CaLaMnNbO6 (space group Pc), (11-1) slab
functional: ML-r²SCAN
IP: 3.96 eV

BaY2F8 (space group R3), (12-32) surface
functional: ML-r²SCAN
IP: 8.51 eV

La4PdO7 (space group P-1), (100) slab
functional: ML-r²SCAN
IP: 4.61 eV

Bi2Ca2Te5 (space group P-3m1), (0001) slab
functional: ML-r2SCAN+D4
IP: 5.78 eV

barium metavanadate (space group C2/m), (201) slab
functional: ML-r2SCAN+rVV10
IP: 7.58 eV

K6Sc2Se7 (space group C2), (20-1) slab
functional: ML-r2SCAN+rVV10
IP: 3.81 eV

K3GdP2O6 (space group P-3m1), (0001) slab
functional: ML-r²SCAN
IP: 3.38 eV

PbSn5Br12 (space group C2/m), (10-1) slab
functional: ML-r2SCAN+rVV10
IP: 6.24 eV

CsDy3S5 (space group Pnma), (101) slab
functional: ML-r2SCAN+rVV10
remark: 4f levels left out
IP: 4.44 eV

C15H10MnO7 (space group C2/c), (311) slab
functional: ML-r²SCAN
IP: 4.74 eV

Na2AcTcN4 (space group Pmn21), (010) slab
functional: ML-r²SCAN
IP: 3.54 eV

RbCaUCl6 (space group P-31c), (2-1-14) slab
functional: ML-r2SCAN+U+rVV10
IP: 4.45 eV

La4ThSi2O12 (space group C2/m), (11-2) slab
functional: ML-r²SCAN
IP: 5.86 eV

ordered Ba0.5Sr0.5Mg2N2 (space group P-3m1), (0001) slab
functional: ML-r²SCAN
IP: 1.91 eV

ordered Cd0.5Zn0.5Te0.5Se0.5 (space group R3m), (02-21) slab
functional: ML-r²SCAN
IP: 5.55 eV

zinc tin antimonide (space group I-42d), (110) slab
functional: ML-r2SCAN+rVV10
IP: 4.72 eV

Co2GeO3 (space group P-4), (100) slab
functional: ML-r²SCAN
IP: 4.81 eV

ZnIn3S4 (space group R-3m), (01-12) surface
functional: ML-r²SCAN
IP: 5.65 eV

Hg2GaBr5 (space group P2/c), (11-1) slab
functional: ML-r2SCAN+rVV10
IP: 6.89 eV

MgInF5 (space group P-1), (100) slab
functional: ML-r²SCAN
IP: 9.55 eV

Nd2O2Te (space group I4/mmm), (110) surface
functional: ML-r2SCAN+rVV10
remark: 4f levels left out
IP: 3.87 eV

Tl3ZnF5 (space group I4/mcm), (211) surface
functional: ML-r²SCAN
IP: 5.98 eV

PbSi2O6 (space group C2/c), (11-1) slab
functional: ML-r²SCAN
IP: 7.87 eV

Sc2MnGeSe6 (space group P1), (1-11) slab
functional: ML-r²SCAN
IP: 5.63 eV

titanium dioxide (space group Fm-3m), (111) slab
functional: ML-r²SCAN
IP: 7.39 eV

ordered Mg0.5Zn0.5Te0.125S0.875 (space group F-43m), (210) slab
functional: ML-r2SCAN+rVV10
IP: 5.83 eV

ordered Si0.5Ge0.5SeS (space group P-1), (001) slab
functional: ML-r²SCAN
IP: 6.28 eV

lanthanum nitride (space group P63/mmc), (0001) slab
functional: ML-r2SCAN+D4
IP: 2.91 eV

Y2InS4I (space group Cmcm), (001) slab
functional: ML-r2SCAN+rVV10
IP: 6.58 eV

Sc2O2Te (space group I4/mmm), (100) slab
functional: ML-r2SCAN+D4
IP: 4.31 eV

GaVO4 (space group Pbcm), (100) surface
functional: ML-r²SCAN
IP: 8.44 eV

CuAuGa2Te4 (space group I-4), (100) slab
functional: ML-r2SCAN+rVV10
IP: 4.86 eV